Estimated by a model fitted to DFT

[ML-estimated DFT-HSE06] HfO2 (hafnium oxide) (space group Pca2_1), defect pair of Y at the Hf position and Se at the O position: binding energy E_b (E_F at the CBM, isolated defects minus complex) = 0.09 eV
[ML-estimated DFT-HSE06] alpha-quartz SiO2 (space group P3_221), defect pair of S at the O position and I at the O position: binding energy E_b (I(O)× + S(O)× + e⁻ -> (I(O)-S(O))′, isolated defects minus complex) = 0.65 eV
[ML-DFT-HSE06] 4H-SiC (space group P6_3mc), defect pair of interstitial Ni and a C interstitial: binding energy E_b (C(i)′′ + Ni(i)× -> (C(i)-Ni(i))′′, isolated defects minus complex) = 1.64 eV
[surrogate DFT-HSE06] wurtzite GaN (space group P63mc), Ag on Ga's site next to interstitial Cu: binding energy E_b (Ag(Ga)′ + Cu(i)• -> (Ag(Ga)-Cu(i))×, isolated defects minus complex) = 1.73 eV
[surrogate DFT-HSE06] diamond cubic Si, defect pair of Pd on a lattice site and In on a lattice site: binding energy E_b (In(Si)× + Pd(Si)• -> (In(Si)-Pd(Si))•, isolated defects minus complex) = 1.31 eV
[estimated DFT-HSE06] α-Al2O3 (space group R-3c), W on Al's site next to interstitial Cu: binding energy E_b (W(Al)•• + Cu(i)• -> (W(Al)-Cu(i))•••, isolated defects minus complex) = -0.38 eV
[ML-predicted DFT-HSE06] β-Ga2O3 (space group C2/m), defect pair of Mo at the Ga position and Fe at the Ga position: binding energy E_b (Fe(Ga)× + Mo(Ga)••• -> (Fe(Ga)-Mo(Ga))•••, isolated defects minus complex) = -0.03 eV
[ML-predicted DFT-HSE06] w-AlN, defect pair of In at the Al position and Ca at the Al position: binding energy E_b (Ca(Al)• + In(Al)× -> (Ca(Al)-In(Al))•, isolated defects minus complex) = -0.02 eV
[estimated DFT-HSE06] bixbyite In2O3 (space group Ia-3), C on O's site next to S on O's site: binding energy E_b (C(O)•••••• + S(O)•• -> (C(O)-S(O))••••••••, isolated defects minus complex) = -2.28 eV